A fitted model's guesses for possibly hypothetical materials:

We ran ML-r²SCAN on Al4V3P2 in P-6m2 and found that its hydrostatic bulk modulus is 122 GPa.